Estimates, from a fitted model

# ML-estimated bandgap [electron-volts]; ML-estimated fusion temperature [kelvin]; ML-estimated static dielectric constant ε(0)
Bi2ZnO4 = 2.5 1150 24
Mn0.85Fe0.15O = 3.2 1822 18
In2Ca3P4O16 = 4.8 1623 10
PbBr0.2I1.8 = 2.5 652 23
Ba3NdAs3O12 = 4.9 1661 12
RuKAsO5 = 1.2 1191 10
NiLi2Ge3Se8 = 1.6 900 11
Eu(SH)3 = 2.4 729 10
Rb3P6N11 = 4.8 1297 8
ZnHg2Ge4S11 = 2.7 947 11
FePrSe3O9 = 2.7 1008 12
Mg3B2N4 = 4.3 1593 9
CuGa0.9In0.1S2 = 2.3 1433 9
YCuGeSe4 = 1.5 1139 14
PbTe0.4455Ge0.0045Se0.35S0.2 = 0.34 1173 300
SnC0.85N0.15 = 0.9 1179 16